# Output of a DFT surrogate for possibly hypothetical materials

Compound, Space group, Theory, Remark, Result
Y3AgTiS7, P1, ML-DFT (r2SCAN), -, predicted band gap Eg 1.03 eV
K2Sc2NpSe6, C2/m, ML-r²SCAN+rVV10, -, effective mass (holes) 4.3 mₑ
Sb2SeO8(011) surface, P21/c, ML-DFT (r2SCAN), -, surface energy γ 0.89 J/m²
Nb3Au (100) [Pm-3n] deposited on Hf5Te4 (110) [I4/m], -, ML-r²SCAN+rVV10, this method failed a lab check, work of separation 2.21 J/m²